{"compound": "Sc3Rh2Ga", "space_group": "P4/mmm", "system": "(001) surface", "method": "an ML model of the study of adsorption in HSE06+D4 (starting from r2SCAN+rVV10's structures)", "energy of adsorption of CO from the D4-corrected HSE06 hybrid functional [eV]": -2.93}
{"compound": "ZrInCo4Ru2C2", "space_group": "P-3", "system": "(11-21) slab", "method": "ML-RPBE", "energy of nitrogen adsorption with the revised Perdew–Burke–Ernzerhof (RPBE) functional [eV]": -0.92}
{"compound": "Mg4RuGe", "space_group": "Immm", "system": "(011) slab", "method": "ML-RPBE", "RPBE adsorption energy of HCOO [eV]": -2.68}
{"compound": "BeZrP2", "space_group": "I-42d", "system": "(112) surface", "method": "an ML model of the study of adsorption in HSE06 (starting from r2SCAN+rVV10's structures)", "HSE06 adsorption energy of H [eV]": -0.32}
{"compound": "Ta5Ir4Pd", "space_group": "P4/mmm", "system": "(113) slab", "method": "ML-BEEF-vdW, on RPBE's structures", "N adsorption energy (BEEF-vdW) [eV]": -2.00}
{"compound": "Mn6V8CoIr", "space_group": "P4/mbm", "system": "(201) slab", "method": "ML-BEEF-vdW, on RPBE's structures", "H adsorption energy (BEEF-vdW) [eV]": -0.74}
{"compound": "ZnGeAs2", "space_group": "I-42d", "system": "(110) surface", "method": "an ML model of the study of adsorption in HSE06+D4 (starting from r2SCAN+rVV10's structures)", "E_ads(O) from HSE06+D4 [eV]": 1.05}
{"compound": "GaTaO4", "space_group": "I4_1md", "system": "(110) slab", "method": "ML-RPBE", "energy of hydrogen adsorption with the revised Perdew–Burke–Ernzerhof (RPBE) functional [eV]": 0.52}
{"compound": "YSnGe", "space_group": "Pnma", "system": "(101) slab", "method": "ML-RPBE", "energy of nitrogen adsorption with the revised Perdew–Burke–Ernzerhof (RPBE) functional [eV]": -0.24}
{"compound": "YTa3C4", "space_group": "Cmmm", "system": "(131) slab", "method": "ML-RPBE", "energy of carbon adsorption with the revised Perdew–Burke–Ernzerhof (RPBE) functional [eV]": 2.73}
{"compound": "W4ReSi10", "space_group": "I4/m", "system": "(310) slab", "method": "an ML model of the study of adsorption in HSE06 (starting from r2SCAN's structures)", "HSE06 adsorption energy of Cl [eV]": -1.29}
{"compound": "ZrNiIn4", "space_group": "Pmma", "system": "(001) slab", "method": "ML-r2SCAN", "hydrogen adsorption energy calculated with the r²SCAN functional [eV]": -0.19}
{"compound": "Cr2Mn2SiB4", "space_group": "Immm", "system": "(233) slab", "method": "ML-r2SCAN", "hydrogen adsorption energy calculated with the r²SCAN functional [eV]": -0.53}
{"compound": "Re4As6Se3", "space_group": "R3m", "system": "(01-12) surface", "method": "ML-RPBE", "RPBE adsorption energy of CO [eV]": -1.37}
{"compound": "ZrSnO4", "space_group": "P2/c", "system": "(111) slab", "method": "an ML model of the study of adsorption in HSE06+D4 (starting from r2SCAN's structures)", "E_ads(H) from HSE06+D4 [eV]": -0.50}
{"compound": "Y4MnTe3", "space_group": "Cmmm", "system": "(010) slab", "method": "ML-BEEF-vdW, on RPBE's structures", "H adsorption energy (BEEF-vdW) [eV]": -0.60}